Output of a DFT surrogate (not simulated directly).

crystal  space group  case  functional  remark  result
lanthanum gallate  Pnma  magnesium substitutional on gallium (Mg_Ga), growth conditions most conducive to defect formation  ML-r2SCAN with HSE06 band edges  further charges may be stable  defect formation energy at mid-gap -0.64 eV
Li2CdSn2Te4  P-1  -  ML-DFT (r2SCAN)  -  static ε_r 44.9
Al4Fe13CuPt4  I41/amd  -  ML-DFT (r2SCAN)  -  predicted band-gap energy 0.00 eV
WFe4Ir  F-43m  -  ML-DFT (r2SCAN)  -  resistivity ρ at 300 K 43.0 uOhm cm
barium sulfite  P21/c  -  ML-DFT (r2SCAN)  -  predicted band-gap energy 5.21 eV
CoSi2(111)/Sr2TiO4(001)  -  -  ML-r2SCAN+rVV10 with HSE06 band edges  this method failed a lab check  n-SBH 0.10 eV
1L WSi2N4 contacted by Sb(01-12)  -  -  ML-r2SCAN+rVV10  -  unrelaxed separation energy per unit area 0.32 J m-2
ScFe2Ga5  I4/mmm  (001) face  ML-DFT (r2SCAN)  -  surface energy 1.34 J m-2